Estimates for ideal, clean interfaces

| crystal | method | remark | interface separation energy [J m⁻²] |
|---|---|---|---|
| tetragonal Ba2Nb5O9 (001)/rhombohedral LaCuO2 (01-12) | ML-predicted r2SCAN+rVV10 | this method failed a lab check: work of separation | 1.1 |
| D03 LaMg3 (100)/cubic ZrMo2 (110) | ML-predicted r2SCAN+rVV10 | - | 2.7 |
| rhombohedral Pt2Te3 (0001)/cubic Tl2PtCl6 (111) | ML-predicted r2SCAN+rVV10 | this method failed a lab check: work of separation | 0.4 |
| orthorhombic RuB2 (110)/tetragonal ZnGa2S4 (100) | ML-predicted r2SCAN+rVV10 | this method failed a lab check: work of separation | 1.1 |
| bcc W (111)/trigonal Sc2C (01-11) | ML-predicted r2SCAN+rVV10 | - | 3.4 |
| orthorhombic Pt2Ge3 (100)/monoclinic Pt5Se4 (001) | ML-predicted r2SCAN+rVV10 | - | 1.6 |
| trigonal MgBe2N2 (0001)/rhombohedral CaPtF6 (01-12) | ML-predicted r2SCAN+rVV10 | - | 0.9 |
| B2 VTc (110)/orthorhombic Rb2P3 (111) | ML-predicted r2SCAN+rVV10 | this method failed a lab check: work of separation | 1.9 |